Estimates for ideal, clean interfaces

{"formula": "P63/mmc Ti3AlC2(0001) on Pnma BaCO3(001)", "xc": "estimated r2SCAN+rVV10", "remark": "this method failed a lab check: work of separation", "work of separation [J/m²]": 1.04}
{"formula": "fcc Cu(100) on top of orthorhombic SrSnO3(010)", "xc": "estimated r2SCAN+rVV10", "remark": "this method failed a lab check: work of separation", "work of separation [J/m²]": 1.76}
{"formula": "face-centered cubic Th(100) on top of orthorhombic WP2(010)", "xc": "estimated r2SCAN+rVV10", "work of separation [J/m²]": 3.05}
{"formula": "hcp Er(10-11) on top of TiAl3-type NbGa3(101)", "xc": "estimated r2SCAN+rVV10", "work of separation [J/m²]": 3.15}